Estimates for ideal, clean interfaces

1. perovskite Ti<sub>3</sub>AlC(110) on tetragonal BiOI(001): ML-estimated r2SCAN+rVV10 (remark: this method failed a lab check: work of separation) ideal work of separation (W<sub>sep</sub>) 1.29 J/m²
2. cubic BaF<sub>2</sub>(111) on palmierite-type Ba<sub>3</sub>V<sub>2</sub>O<sub>8</sub>(0001): ML-estimated r2SCAN+rVV10 ideal work of separation (W<sub>sep</sub>) 0.34 J/m²
3. L12 Ni<sub>3</sub>Si(100) on β-Mo<sub>2</sub>N(001): ML-estimated r2SCAN+rVV10 ideal work of separation (W<sub>sep</sub>) 3.95 J/m²
4. cubic Co<sub>2</sub>MnGa(110) on cubic KMgF<sub>3</sub>(110): ML-estimated r2SCAN+rVV10 (remark: this method failed a lab check: work of separation) ideal work of separation (W<sub>sep</sub>) 0.81 J/m²
5. hexagonal Cr<sub>2</sub>AlC(0001) on rhombohedral BaTiF<sub>6</sub>(10-10): ML-estimated r2SCAN+rVV10 (remark: this method failed a lab check: work of separation) ideal work of separation (W<sub>sep</sub>) 0.82 J/m²
6. R-3m RbNdSe2(10-14) on Pnnm FeAs2(010): ML-estimated r2SCAN+rVV10 ideal work of separation (W<sub>sep</sub>) 0.4 J/m²
7. Pnma Pt2Ge3(201) on I4/mmm Pt2Si(112): ML-estimated r2SCAN+rVV10 ideal work of separation (W<sub>sep</sub>) 2.4 J/m²
8. P42/mnm IrO2(100) on Fm-3m NbC(100): ML-estimated r2SCAN+rVV10 ideal work of separation (W<sub>sep</sub>) 2.92 J/m²
9. Y(0001)/Si<sub>3</sub>N<sub>4</sub>(0001) (β-silicon nitride type) interface: ML-estimated r2SCAN+rVV10 (remark: this method failed its lab check) separation work 3.11 J/m²
10. rock-salt PaN(111) on tetragonal GeO<sub>2</sub>(101): ML-estimated r2SCAN+rVV10 (remark: this method failed a lab check: work of separation) ideal work of separation (W<sub>sep</sub>) 7.09 J/m²
11. β-Zr<sub>2</sub>N<sub>2</sub>S(0001) on cubic SiC<sub>2</sub>N<sub>4</sub>(111): ML-estimated r2SCAN+rVV10 ideal work of separation (W<sub>sep</sub>) 1.4 J/m²
12. CsCl-type NdCd(110) on cubic Laves phase PrPt<sub>2</sub>(110): ML-estimated r2SCAN+rVV10 ideal work of separation (W<sub>sep</sub>) 2.96 J/m²
13. trigonal Ti<sub>3</sub>O(0001) on cubic LuMg(111): ML-estimated r2SCAN+rVV10 ideal work of separation (W<sub>sep</sub>) 3.23 J/m²
14. cubic NbRuSb(110) on orthorhombic Zn<sub>2</sub>SnO<sub>4</sub>(010) [spinel (110)]: ML-estimated r2SCAN+rVV10 ideal work of separation (W<sub>sep</sub>) 2.87 J/m²
15. cubic YIr<sub>2</sub>(110) on monoclinic Ga<sub>2</sub>Se<sub>3</sub>(010): ML-estimated r2SCAN+rVV10 (remark: this method failed a lab check: work of separation) ideal work of separation (W<sub>sep</sub>) 2.32 J/m²
16. hexagonal HfB<sub>2</sub>(10-11) on orthorhombic FeAl<sub>3</sub>Si<sub>2</sub>(100): ML-estimated r2SCAN+rVV10 ideal work of separation (W<sub>sep</sub>) 2.78 J/m²
17. Pm-3n Mo3Si(110) on P4/mmm Ba2Nb5O9(001): ML-estimated r2SCAN+rVV10 ideal work of separation (W<sub>sep</sub>) 2.48 J/m²
18. rhombohedral RbHoSe<sub>2</sub>(11-20) on trigonal Ac<sub>2</sub>O<sub>3</sub>(01-11): ML-estimated r2SCAN+rVV10 ideal work of separation (W<sub>sep</sub>) 1.16 J/m²
19. Ni(001)/fluorite-structured CdF<sub>2</sub>(111) interface: ML-estimated r2SCAN+rVV10 (remark: this method failed a lab check: a work of adhesion's change between two substrates) separation work 1.05 J/m²
20. RuAl(110)/orthorhombic perovskite-structured CaZrO<sub>3</sub>(001) interface: ML-estimated r2SCAN+rVV10 (remark: this method failed a lab check: a work of adhesion's change between two substrates) separation work 1.49 J/m²
21. Pm-3m ScPt(110) on Imma BaAg2(112): ML-estimated r2SCAN+rVV10 ideal work of separation (W<sub>sep</sub>) 1.57 J/m²
22. cubic NbRuSb(110) on cubic SnF<sub>3</sub>(111): ML-estimated r2SCAN+rVV10 ideal work of separation (W<sub>sep</sub>) 1.19 J/m²
23. Pbca ZnSb(010) on Fd-3m Ge(100): ML-estimated r2SCAN+rVV10 ideal work of separation (W<sub>sep</sub>) 1.1 J/m²
24. cubic NbRuSb(100) on rhombohedral KNdS<sub>2</sub>(10-14): ML-estimated r2SCAN+rVV10 ideal work of separation (W<sub>sep</sub>) 1.22 J/m²
25. orthorhombic Na<sub>3</sub>AgO<sub>2</sub>(011) on tetragonal ZnGeAs<sub>2</sub>(101): ML-estimated r2SCAN+rVV10 ideal work of separation (W<sub>sep</sub>) 0.77 J/m²
26. Pm-3m ScPt(110) on F-43m ZnS(110): ML-estimated r2SCAN+rVV10 (remark: this method failed a lab check: work of separation) ideal work of separation (W<sub>sep</sub>) 1.33 J/m²
27. orthorhombic ScGe<sub>2</sub>(010) on cubic FeSi(100): ML-estimated r2SCAN+rVV10 (remark: this method failed a lab check: work of separation) ideal work of separation (W<sub>sep</sub>) 3.11 J/m²
28. A15 Nb<sub>3</sub>Au(111) on fcc Co(100): ML-estimated r2SCAN+rVV10 ideal work of separation (W<sub>sep</sub>) 4.08 J/m²
29. CaCu5-type ThIr<sub>5</sub>(0001) on hexagonal MoTe<sub>2</sub>(0001): ML-estimated r2SCAN+rVV10 (remark: this method failed a lab check: work of separation) ideal work of separation (W<sub>sep</sub>) 1.86 J/m²
30. hexagonal WC(10-10) on hexagonal Cd(0001): ML-estimated r2SCAN+rVV10 ideal work of separation (W<sub>sep</sub>) 1.38 J/m²
31. cubic TiN(100) on orthorhombic Li<sub>2</sub>PdO<sub>2</sub>(001): ML-estimated r2SCAN+rVV10 (remark: this method failed a lab check: work of separation) ideal work of separation (W<sub>sep</sub>) 1.53 J/m²
32. Cd(0001)/anti-CdI2-structured Nb<sub>2</sub>C(01−12) interface: ML-estimated r2SCAN+rVV10 (remark: this method has passed no lab check, and failed one on pairs that react) separation work 2.44 J/m²